# Values estimated by a neural network

| Crystal | Symmetry | Case | Theory | Remark | Result |
|---|---|---|---|---|---|
| Y3BiS6 | R-3 | - | ML-r²SCAN+rVV10 | - | formation enthalpy -1.90 eV atom⁻¹ |
| Ba2CoSbO6 | P-1 | - | ML-r²SCAN+U | - | m_h* 4.5 m_0 |
| B4As3S4 | P-3 | O-for-As substitution (OAs) | an ML model of the study of a defect (r²SCAN+rVV10, against HSE06's band edges) | further charges may be stable | formation energy of the defect with the Fermi level at mid-gap, under growth conditions that favour it 2.86 eV |
| YBiO3 | Cc | - | ML-r²SCANh | - | static dielectric constant 19.2 |
| Zr2SnSe5 | P3m1 | - | ML-r²SCAN+rVV10 | - | formation enthalpy -1.26 eV atom⁻¹ |
| SrCaCl4F16 | P422 | - | ML-HSE | - | estimated band gap 5.20 eV |
| BaAlNi5AgP6 | C2 | - | ML-r²SCAN | - | bulk modulus B_0 102 GPa |
| CaTiO3/Ba0.5Sr0.5Hf0.75Ti0.25O3 on BaSnO3(001) | - | - | an ML model of a dielectric-dependent hybrid with spin–orbit coupling | this method failed a lab check | valence band step from Ba0.5Sr0.5Hf0.75Ti0.25O3 to CaTiO3 0.48 eV |
| film of CuTi on amorphous ZrO2, interfacial oxygen 7 nm⁻² | - | - | ML-r²SCAN | a learned potential made the glass | unrelaxed work of adhesion 3.89 J/m² |
| LaAl0.75Lu0.25O3/Sr0.5Ca0.5Sn0.5Ti0.5O3 on NaTa0.25Sb0.75O3(001) | - | - | an ML model of a dielectric-dependent hybrid with spin–orbit coupling | this method failed a lab check | valence band step from Sr0.5Ca0.5Sn0.5Ti0.5O3 to LaAl0.75Lu0.25O3 0.69 eV |
| (110)-oriented ErBiO4 surface | C2/c | from the bulk band edges | ML-HSE | 4f levels left out | IP 6.76 eV |
| amorphous Ge23Si22Te55 | - | - | ML-r²SCAN+rVV10 | a learned potential made the glass | gravimetric density 4.76 g/cc |